Estimated by a model fitted to DFT

estimated HSE06 predicts that substitutional Y on the Ga site paired with Zr on the Ga sublattice at nearest-neighbour distance in β-Ga2O3 has a binding energy of the +1 complex of 0.07 eV. surrogate HSE06 gives the nearest-neighbour pair of Sn occupying one Si site and Al on the C sublattice in 4H-SiC a binding energy (positive if they attract) (Al_C(+1) + Sn_Si(0) → Al_C–Sn_Si(+1)) of 0.33 eV. ML-HSE06 predicts that the Ba_Hf-Be_i complex in monoclinic HfO2 has a stabilization energy of the pair in Ba_Hf(0) + Be_i(+2) → Ba_Hf–Be_i(+2) of 0.41 eV. ML-predicted HSE06 predicts that Ag substituting for Si paired with a missing N atom in beta-Si3N4 (P63/m) has a fixed-charge binding energy for Ag_Si(-3) + v_N(0) → Ag_Si–v_N(-3) of 2.54 eV. surrogate HSE06 gives the first-neighbour pair formed by the Cl_N substitutional defect and Ca substituting for Ga in wurtzite GaN a reaction energy gain for Ca_Ga(-1) + Cl_N(+2) → Ca_Ga–Cl_N(+1) of 1.3 eV. ML-estimated HSE06 gives a complex of lanthanum replacing a gallium atom and zinc at a gallium site in zinc-blende GaAs (F-43m) an energy lowering upon pairing, La_Ga(0) + Zn_Ga(-1) + h⁺ → La_Ga–Zn_Ga(0) of 0.16 eV. ML-predicted HSE06 gives a complex of Ag substituting for Al and Ge at a site normally held by Al at nearest-neighbour separation in α-Al2O3 a binding energy (positive if they attract) (Ag_Al(-2) + Ge_Al(-1) → Ag_Al–Ge_Al(-3)) of -0.49 eV. surrogate HSE06 gives the silicon vacancy paired with a nickel atom at an interstitial site in silicon a binding energy (positive if they attract) (v_Si(-1) + Ni_i(0) → v_Si–Ni_i(-1)) of 1.48 eV. surrogate HSE06 predicts that the Hf_Be substitutional defect and a single Li atom replacing Be side by side in wurtzite BeO (P63mc) has a binding energy of the pair in charge state +1 of 1.34 eV. ML-HSE06 gives substitutional niobium on the silicon sublattice beside a carbon atom occupying a silicon site in alpha-quartz SiO2 a fixed-charge binding energy (q = -2) of 1.61 eV. surrogate HSE06 gives the Al_B-Zn_B pair in BN (F-43m) an energy released by the reaction Al_B(0) + Zn_B(0) → Al_B–Zn_B(0) of 0.03 eV.